- K2CaCu3F12 (C2/m): ML-r2SCAN magnetic moment per atom 0.005 μ_B/atom
- LaNiP2 (R-3m): ML-r2SCAN figure of merit ρ0λ 19.2 ×10⁻¹⁶ Ω m²
- CsB8 (P6/mmm): ML-r2SCAN elastic stiffness C12 34 GPa
- Lu2Ge2O7 (C2/m), Ca on Lu's site: ML-r2SCAN, against HSE06's band edges depth ΔE of the deepest defect level from the closer of Ec and Ev 1.28 eV